Estimated by a model fitted to DFT

estimated r2SCAN predicts that interstitial Ta diffusion in ZrO2 in P42/nmc (tetragonal, charge +2) has a migration barrier of 2 eV.

ML-estimated HSE06 gives the nearest-neighbour configuration of the Sr_Ga substitutional defect and In occupying one Ga site in wurtzite GaN a reaction energy gain for In_Ga(0) + Sr_Ga(0) → In_Ga–Sr_Ga(0) of -0.02 eV.